Compound, Functional, Remark, Result
"PbZr₀.₂₅Hf₀.₇₅O₃/KTa₀.₂₅Nb₀.₇₅O₃ heterojunction, pseudomorphic on PbZr₀.₂₅Hf₀.₇₅O₃(001)", an ML model of a dielectric-dependent hybrid + spin-orbit coupling, this method failed a lab check, VBO (PbZr₀.₂₅Hf₀.₇₅O₃ relative to KTa₀.₂₅Nb₀.₇₅O₃) 0.5 eV
"a-Se-Te-As (37 at.% Te and 25 at.% As, balance Se)", ML-r2SCAN+D3, a learned potential made the glass, ΔE_form 0.1 eV atom⁻¹